Estimates, from a fitted model

# ML-estimated highest optical phonon frequency [wavenumbers]; ML-estimated atomic volume [Å³]
Ag2V6O15 980, 12.09
HgH4C6Br2S2 3100, 16.02
CuAg(SeO4)2 930, 13.37
Sc0.6Zr0.5F3.4 610, 17.06
Sr2ZnGaO6 740, 12.71
Ti8Si7Ge 470, 14.98
KCSeO 1800, 22.0
BeH2SeO5 2500, 10.39
PdSO2 900, 15.22
trigonal Sb2Pd3S8 [P-3m1] 420, 21.9
VFeTeN7 1400, 15.69
Ti1.0104Hf0.0097C0.9709As0.0058P0.0015O4 1600, 11.76
NdTm3S6 [P21/m] 340, 22.7
Cs2FeCl5 330, 30.5
Zn1.41Co1.59O4 650, 9.79
Cu2NaClO6 1200, 12.71
Bi4Si3S12 580, 24.1
Ba3MgH3I5 830, 31.0
Hf2NiC 600, 14.60
Ba5La8Sn4O21 600, 17.71
InTeCl 260, 31.7
KIF4 530, 18.49
GaSb0.83Bi0.17 230, 28.8
MgNi2As2 290, 15.12